Neural-network predictions for known or invented materials.

Mg3Cd3Ca2S8 (R3m), (11-20) surface
functional: ML-r²SCAN+rVV10
surface energy: 0.68 J/m²

SnMgAg2Te4 (Pmn21)
functional: ML-r²SCAN+rVV10
formation energy from the elements: -0.34 eV atom⁻¹

NiCo5GaTi5 (Pm)
functional: ML-DFT-r2SCAN
predicted bandgap: 0.00 eV

V4MnMgO12 (P41212)
functional: ML-r²SCAN+U
valence-band hole effective mass: 18.4 m₀

PdIr7Cu7MgLa8 (Cmmm), V_Cu (q = 0) defect, Cu-rich
functional: ML-DFT-r2SCAN
E_form: 0.58 eV

rhombohedral CuGaO2 (01-12)/rhombohedral GeTe (11-20)
functional: ML-r²SCAN+rVV10 with HSE06 band edges
valence band offset ΔE_v (positive if lower in GeTe): -1.16 eV

GaCo4Zr (F-43m)
functional: ML-DFT-r2SCAN
unscreened plasma frequency: 3.26 eV

amorphous B1O1.09N0.27 on InGaAs2
functional: ML-r²SCAN with hybrid band edges
remark: a learned potential made the glass; this method failed a lab check
ΔE_c (B1O1.09N0.27 minus InGaAs2): 4.83 eV

Rh2MnLa (P4/mmm), (111) surface plane
functional: ML-DFT-r2SCAN
surface energy: 1.16 J/m²

ordered Cd0.0625Zn0.9375O (Cm)
functional: ML-DFT-r2SCAN
bulk modulus K: 145 GPa

Mg3O4N2 (Cm)
functional: ML-r²SCAN+U
valence-band hole effective mass: 4.3 m₀

Be15Si3IN6O12 (P63/mmc), (10-11) surface plane
functional: ML-DFT-r2SCAN
ionisation energy: 5.03 eV

interface of Ca0.5Pb0.5SnO3 with LaGa0.25Sc0.75O3 (substrate: KNb0.25Sb0.75O3(001))
functional: an ML model of a dielectric-dependent hybrid with spin–orbit coupling
remark: this method failed a lab check
conduction band offset ΔE_c (positive if lower in Ca0.5Pb0.5SnO3): 2.24 eV

HfIn2Te4 (P-1)
functional: ML-HSE06 with spin-orbit coupling where it matters, averaged at 300 K, over all directions
HSE06 mean hole effective mass m_h*: 0.36 m₀

R-3m B(01-12) on R-3m MgCN2(01-12)
functional: ML-r²SCAN+rVV10 with HSE06 band edges
valence band offset ΔE_v (positive if lower in MgCN2): 2.78 eV

RbCs2PoTe2H3 (P212121)
functional: ML-DFT-HSE06
predicted bandgap: 2.57 eV

LaSbO4 (P21/c), (100) surface
functional: an ML model of the study of adsorption in HSE06 (starting from r²SCAN's structures)
H adsorption energy (HSE06): 0.53 eV

Nb6Ga2Cu9Pd2Rh2 (C2/m)
functional: ML-DFT-r2SCAN
predicted bandgap: 0.00 eV

amorphous Si89Ti9Mg2 oxide
functional: ML-r²SCAN+rVV10
remark: a learned potential made the glass
E-modulus: 65 GPa

AgPb2O3 (Immm), (001) surface plane
functional: ML-r²SCAN+rVV10
vacuum work function: 4.45 eV

amorphous Se27As22S37Te14
functional: ML-r²SCAN+D3
remark: a learned potential made the glass
ΔE_form: 0.03 eV atom⁻¹

Fe4AsHO3F8 (Pnma)
functional: ML-r²SCAN+U
remark: without LO-TO splitting
highest-frequency Γ mode without LO–TO splitting: 3003 cm^-1

TlCrS3 (P21/m)
functional: ML-DFT-r2SCAN
valence-band hole effective mass: 0.85 m₀

Sr3Al14Pt8Rh4 (I4/mmm), (112) surface
functional: ML-DFT-r2SCAN
vacuum work function: 3.77 eV

BaF2 (111) covered by Zn (0001)
functional: ML-r²SCAN+rVV10 with HSE06 band edges
n-type SBH: 3.26 eV

SiO2 (101) (I-42d)/cubic RbF (100)
functional: ML-r²SCAN+rVV10 with HSE06 band edges
valence band offset ΔE_v (positive if lower in RbF): -2.18 eV

hexagonal BeO (10-10)/hexagonal BN (0001) stack
functional: ML-r²SCAN+rVV10
remark: this method failed a lab check
work of separation (WoS): 0.36 J/m²

BiYNi (F-43m)
functional: ML-DFT-r2SCAN
bulk modulus K: 88 GPa

interface of In0.5Ga0.5P0.75Sb0.25 with Al0.1875Ga0.8125As (substrate: GaAs(001))
functional: ML-HSE06 with spin–orbit coupling
remark: this method failed a lab check
conduction band offset ΔE_c (positive if lower in In0.5Ga0.5P0.75Sb0.25): 0.03 eV

HgScKSe3 (Cmcm)
functional: ML-HSEsol
remark: without LO-TO splitting
highest-frequency Γ mode without LO–TO splitting: 250 cm^-1

Ga8MnSc2 (P4/mmm), (102) surface plane
functional: ML-DFT-r2SCAN
vacuum work function: 4.19 eV

ZnPt8La3 (Cm), (100) surface plane
functional: ML-DFT-r2SCAN
vacuum work function: 3.40 eV